Neural-network predictions (not simulated directly):

According to ML-r2SCAN with HSE06 band edges, Cr3Ga on Ga2AsSb(110) (remark: this method failed a lab check) has an electron barrier of 0.1 eV.
At the ML-r2SCAN with HSE06 band edges level, MoAl5 on AlN(000-1) (remark: this method failed a lab check) shows an electron barrier of 1.9 eV.
According to ML-r2SCAN with HSE06 band edges, Ta2Ni on InAlP2(001) (remark: this method failed a lab check) has an electron barrier of 1.1 eV.
According to ML-r2SCAN with HSE06 band edges, Ir2Si on GaN(000-1) (remark: this method failed a lab check) has an electron barrier of 0.6 eV.
According to ML-r2SCAN with HSE06 band edges, WIr3 on AlN(0001) (remark: this method failed a lab check) has an electron barrier of 3.3 eV.
At the ML-r2SCAN with HSE06 band edges level, VNi2 on AlN(0001) (remark: this method failed a lab check) shows an electron barrier of 2.9 eV.
At the ML-r2SCAN with HSE06 band edges level, ZrW2 on Si(100), with interfacial Mg (remark: this method failed a lab check) shows an electron barrier of 0.3 eV.
At the ML-r2SCAN with HSE06 band edges level, TaCo2Ga on GaN(10-10) (remark: this method failed a lab check) shows an electron barrier of 0.8 eV.
At the ML-r2SCAN with HSE06 band edges level, Ni3Ge on 4H-SiC(0001) (remark: this method failed a lab check) shows an electron barrier of 1.4 eV.
According to ML-r2SCAN with HSE06 band edges, TiSb2 on H-terminated diamond(111) (remark: this method failed a lab check) has an electron barrier of 4.8 eV.
At the ML-r2SCAN with HSE06 band edges level, V2C on c-BN(001) (remark: this method failed a lab check) shows an electron barrier of 3.0 eV.
According to ML-r2SCAN with HSE06 band edges, PtSn2 on 6H-SiC(000-1) (remark: this method failed a lab check) has an electron barrier of 1.1 eV.
At the ML-r2SCAN with HSE06 band edges level, PdCu on Si(100) (remark: this method failed a lab check) shows an electron barrier of 0.6 eV.
At the ML-r2SCAN with HSE06 band edges level, Pd5B2 on CdTe(001) (remark: this method failed a lab check) shows an electron barrier of 0.5 eV.
According to ML-r2SCAN with HSE06 band edges, ScCu2Ga on 6H-SiC(0001) (remark: this method failed a lab check) has an electron barrier of 1.0 eV.
At the ML-r2SCAN with HSE06 band edges level, NiGe on N-terminated diamond(001) (remark: this method failed a lab check) shows an electron barrier of 3.2 eV.
According to ML-r2SCAN with HSE06 band edges, Yb3Si5 on 3C-SiC(100) (remark: this method failed a lab check) has an electron barrier of 0.2 eV.
At the ML-r2SCAN with HSE06 band edges level, HfMo2 on In2AsP(110) (remark: this method failed a lab check) shows an electron barrier of -0.1 eV.
At the ML-r2SCAN with HSE06 band edges level, CaAl2 on 6H-SiC(000-1) (remark: this method failed a lab check) shows an electron barrier of 1.7 eV.
At the ML-r2SCAN with HSE06 band edges level, NbN on AlGaAs2(110) (remark: this method failed a lab check) shows an electron barrier of 1.0 eV.
According to ML-r2SCAN with HSE06 band edges, Co2P on GaAs(100) (remark: this method failed a lab check) has an electron barrier of 0.7 eV.
According to ML-r2SCAN with HSE06 band edges, VPd3 on AlAs(110) (remark: this method failed a lab check) has an electron barrier of 0.9 eV.
At the ML-r2SCAN with HSE06 band edges level, Au3Cu on Ga2AsP(001) (remark: this method failed a lab check) shows an electron barrier of 1.2 eV.
According to ML-r2SCAN with HSE06 band edges, PdH on diamond(110) (remark: this method failed a lab check) has an electron barrier of 4.2 eV.